Task: estimate the ML-r2SCAN+rVV10 result for ThCo4Te8 in Pmm2.
Answer: highest plasma frequency 2.0 eV

Q: What does ML-DFT-r2SCAN give for Al5 Mg3 Sn2 Zn10 in P4/mmm?
A: The highest plasma frequency is 7.8 eV.

Q: What does ML-DFT-r2SCAN give for Ca6 Cu5 V1 in Cmmm?
A: The highest plasma frequency is 3.2 eV.

Task: estimate the ML-DFT-r2SCAN result for Ba1 In6 Sr2 in P4$_2$/mnm.
Answer: highest plasma frequency 3.4 eV

Q: What does ML-DFT-r2SCAN give for Co3 Cu17 Ni3 Rh1 in P$\bar{1}$?
A: The highest plasma frequency is 4.5 eV.

Task: estimate the ML-DFT-r2SCAN result for Ac1 Ga2 Ni5 in Immm.
Answer: highest plasma frequency 4.4 eV

Task: estimate the ML-DFT-r2SCAN result for BaMg2Sc2P4Ir11 in P42/mnm.
Answer: highest plasma frequency 3.6 eV

Task: estimate the ML-DFT-r2SCAN result for Al9 Ba2 Rh3 in C2/c.
Answer: highest plasma frequency 3.5 eV

Q: What does ML-DFT-r2SCAN give for Fe1 Ru6 Ta5 in Cmmm?
A: The highest plasma frequency is 3.8 eV.

Q: What does ML-DFT-r2SCAN give for Ge2 In2 Sr1 in P$\bar{3}$m1?
A: The highest plasma frequency is 1.5 eV.

Q: What does ML-DFT-r2SCAN give for Al2 Au1 in P4/nmm?
A: The highest plasma frequency is 7.5 eV.

Q: What does ML-DFT-r2SCAN give for Pd8GaSn2 in Immm?
A: The highest plasma frequency is 5.5 eV.